Surrogate-model predictions for real and hypothetical materials.

ML-r²SCAN+rVV10 gives BaHg₃Bi₂ (C2/m, monoclinic) a plasma frequency ωp of 2.51 eV.